Estimated by a model fitted to DFT

Crystal; Method; Remark; Result
P63/mmc La(0001) on Pnma Ca2Si(100); ML-estimated r2SCAN+rVV10; this method failed a lab check: work of separation; work of separation (WoS) 1.19 J/m2
Fm-3m Pd(111) on Pa-3 MgTe2(100); ML-estimated r2SCAN+rVV10; this method failed a lab check: work of separation; work of separation (WoS) 1.87 J/m2
Ag3Sn(001) on top of CsH(110); ML-estimated r2SCAN+rVV10; this method failed a lab check: work of separation; work of separation (WoS) 0.74 J/m2
Fm-3m CoSi2(110) on Pm-3m MgAu(110); ML-estimated r2SCAN+rVV10; -; work of separation (WoS) 2.28 J/m2
hexagonal NbN(10-12) on top of SrAgP(10-12); ML-estimated r2SCAN+rVV10; this method failed a lab check: work of separation; work of separation (WoS) 2.69 J/m2
TaN(10-11) [P-6m2] on top of YIr2(100); ML-estimated r2SCAN+rVV10; -; work of separation (WoS) 3.94 J/m2
K(100) on top of Cu3Au(100); ML-estimated r2SCAN+rVV10; -; work of separation (WoS) 1.21 J/m2
FePt(001) on top of ThO2(111); ML-estimated r2SCAN+rVV10; this method failed a lab check: work of separation; work of separation (WoS) 1.55 J/m2
Al(001) bonded to Ta-terminated Ta2N(0001); ML-estimated r2SCAN+rVV10; this method has passed no lab check, and failed one on pairs that react; interfacial cleavage energy 4.29 J/m2
Pnma CoB(001) on Pm-3m PdCu3(100); ML-estimated r2SCAN+rVV10; -; work of separation (WoS) 3.84 J/m2
HfB2(11-20) on top of NbIr3(100); ML-estimated r2SCAN+rVV10; -; work of separation (WoS) 5 J/m2
Al(111) on top of ScSe(100); ML-estimated r2SCAN+rVV10; -; work of separation (WoS) 1.1 J/m2
Zr2InN(0001) on top of LaH2(111); ML-estimated r2SCAN+rVV10; -; work of separation (WoS) 1.91 J/m2
Cs2TeBr6(100) on top of SrO2(001); ML-estimated r2SCAN+rVV10; -; work of separation (WoS) 0.17 J/m2
P-6m2 NbN(10-12) on I-4 Cu2ZnSnSe4(100); ML-estimated r2SCAN+rVV10; this method failed a lab check: work of separation; work of separation (WoS) 2.48 J/m2
PtGe2(110) on top of cubic GeTe(111); ML-estimated r2SCAN+rVV10; this method failed a lab check: work of separation; work of separation (WoS) 0.7 J/m2
P-4m2 InGaAs2(100) [zincblende (110)] on Ima2 Sr2In2O5(100); ML-estimated r2SCAN+rVV10; -; work of separation (WoS) 2.05 J/m2
CuPd(110) bonded to SrSnO3(001); ML-estimated r2SCAN+rVV10; this method failed a lab check: a work of adhesion's change between two substrates; interfacial cleavage energy 1.51 J/m2
Pnma PtSi(101) on Pmmn RuB2(110); ML-estimated r2SCAN+rVV10; -; work of separation (WoS) 2.9 J/m2
TiN(001) bonded to BeAl2O4(100); ML-estimated r2SCAN+rVV10; this method failed a lab check: a work of adhesion's change between two substrates; interfacial cleavage energy 1.13 J/m2
Fd-3m MgCu2(110) on P3221 SiO2(01-11); ML-estimated r2SCAN+rVV10; this method failed a lab check: work of separation; work of separation (WoS) 2.09 J/m2
CaGeN2(100) on top of BaI2(101); ML-estimated r2SCAN+rVV10; -; work of separation (WoS) 1.02 J/m2
CsF(100) on top of AgIn5Se8(001); ML-estimated r2SCAN+rVV10; -; work of separation (WoS) 0.32 J/m2
BaAu2P4(001) on top of Cs2PtC2(10-10); ML-estimated r2SCAN+rVV10; -; work of separation (WoS) 0.49 J/m2
Im-3 CoSb3(110) on Fd-3m Si(110); ML-estimated r2SCAN+rVV10; -; work of separation (WoS) 1.94 J/m2
BaAg2(011) on top of Ti3AlC2(0001); ML-estimated r2SCAN+rVV10; -; work of separation (WoS) 2.04 J/m2
NbP(001) on top of YPt2(100); ML-estimated r2SCAN+rVV10; -; work of separation (WoS) 3.48 J/m2
ScB2(0001) on top of CdTe(111)B; ML-estimated r2SCAN+rVV10; this method failed a lab check: work of separation; work of separation (WoS) 2.22 J/m2
Cmce Ga(001) on P4/mmm CuAu(001); ML-estimated r2SCAN+rVV10; -; work of separation (WoS) 2.53 J/m2
TiSi2(111) [Fddd] on top of SrTiO3(100); ML-estimated r2SCAN+rVV10; this method failed a lab check: work of separation; work of separation (WoS) 1.16 J/m2
Li2Te(111) on top of SrMg2As2(10-11); ML-estimated r2SCAN+rVV10; -; work of separation (WoS) 0.71 J/m2
Pb2ZrTiO6(110) [perovskite (100)] on top of CrN(100); ML-estimated r2SCAN+rVV10; -; work of separation (WoS) 2.87 J/m2